README: all listed values are machine-learned estimates of what the stated method would give and should not be cited as calculations or measurements. Some random noise has been added.

For reference, the surrogate hybrid DFT (HSE06) trap binding energy (last interstitial only, all species neutral, positive if trapped) for the complex formed when an interstitial Zr atom joins a vacancy decorated with one Ga on adjacent substitutional sites in Si is about 2.6 eV.
Q: What is the surrogate hybrid DFT (HSE06) binding energy Eb (isolated defects minus complex) for neutral pair from neutral constituents for the Zn-Mn pair (Zn_i–Mn_Al) in AlN? A: 2.42 eV.
Checked the surrogate r2SCAN+rVV10 relaxed separation work (lower of the values for leaving the impurity on the film or on the substrate) for an overlayer of Ru (0001) on RuO2 (101) with a sheet density of 3.1e14 C atoms per cm² at the buried interface (remark: this method has passed no lab check, and failed one on pairs that react) and got 2.56 J m-2.
The entry for a film of Ta (110) on YTaO4 (010) with 9.3 Mn atoms per square nanometre at the interface (remark: this method failed a lab check: a work of adhesion's change between two substrates) records the surrogate r2SCAN+rVV10 work of adhesion (energy per area to part the interface into relaxed surfaces, leaving the impurity where the energy is lower) as 1.7 J m-2.
Applied to a layer of Sn (100) on a substrate of Ni2B (101) with Cl at a dose of 1.1e15 cm^-2 sandwiched between them (remark: not checked against measurements), surrogate DFT (r2SCAN) gives the relaxed work of separation (cost per unit area of detaching the film, with the impurity on the more favourable face) as 0.7 J m-2.
Here the incremental binding energy (separate cluster and interstitial minus the combined complex, all neutral) for the dopant-decorated vacancy Te4V in Si after capturing the Hf_i defect is given by surrogate hybrid DFT (HSE06) as about 0.2 eV.
The surrogate hybrid DFT (HSE06) result for the binding energy of the complex for neutral pair from neutral constituents (> 0 is attractive) of Fe on Al's site next to Ru on Al's site in zinc-blende AlAs (F-43m) is 0.70 eV.
